Formula	Theory	Remark	Mass per unit volume [g/cm³]
non-crystalline Ba–Ti–Ta–Nb–O (9.9 at.% Ba, 9.2 at.% Ti, 8.2 at.% Ta, 6.8 at.% Nb and 65.9 at.% O)	ML-r2SCAN+rVV10	a learned potential made the glass	5.50
a-LaPd (atomic ratio La:Pd = 56:44)	ML-DFT-r2SCAN	a learned potential made the glass	7.48
non-crystalline Si–Ca–Al–O (21.8 at.% Si, 10.2 at.% Ca, 5.6 at.% Al and 62.3 at.% O)	ML-r2SCAN+rVV10	a learned potential made the glass	2.62
amorphous Fe80B15Sr5 oxide	ML-r2SCAN+rVV10	a learned potential made the glass	4.65
non-crystalline GeSbTeSe (atomic ratio Ge:Sb:Te:Se = 18:31:43:8)	ML-r2SCAN+rVV10	a learned potential made the glass	5.68
non-crystalline Y–La–Al–O (31.2 at.% Y, 5.2 at.% La, 3.6 at.% Al and 60 at.% O)	ML-r2SCAN+rVV10	a learned potential made the glass	5.13
non-crystalline Al–Si–Mg–O (19.7 at.% Al, 14.4 at.% Si, 3.8 at.% Mg and 62.1 at.% O)	ML-r2SCAN+rVV10	a learned potential made the glass	2.77
non-crystalline Sr–Al–O–N (47.9 at.% Sr, 5.9 at.% Al, 24.9 at.% O and 21.2 at.% N)	ML-r2SCAN+rVV10	a learned potential made the glass	4.12
non-crystalline Y–Si–O–N (20.6 at.% Y, 19 at.% Si, 43.5 at.% O and 16.9 at.% N)	ML-r2SCAN+rVV10	a learned potential made the glass	4.15
non-crystalline Sn–Ga–In–Al–O (12.4 at.% Sn, 10.5 at.% Ga, 8.3 at.% In, 6.4 at.% Al and 62.5 at.% O)	ML-r2SCAN+rVV10	a learned potential made the glass	5.87
a-CoYB (atomic ratio Co:Y:B = 58:34:8)	ML-DFT-r2SCAN	a learned potential made the glass	6.31
non-crystalline Si–Ba–O (28.3 at.% Si, 7.5 at.% Ba and 64.2 at.% O)	ML-r2SCAN+rVV10	a learned potential made the glass	3.10
non-crystalline Al–Sr–Hf–O (15.3 at.% Al, 12.9 at.% Sr, 12 at.% Hf and 59.8 at.% O)	ML-r2SCAN+rVV10	a learned potential made the glass	5.51
non-crystalline InTe (atomic ratio In:Te = 29:71)	ML-r2SCAN+rVV10	a learned potential made the glass	5.73
amorphous B52Zn19Al15Si14 oxide	ML-r2SCAN+rVV10	a learned potential made the glass	2.71
non-crystalline Si–Nb–O–N (32.2 at.% Si, 4.8 at.% Nb, 35.9 at.% O and 27.1 at.% N)	ML-r2SCAN+rVV10	a learned potential made the glass	3.06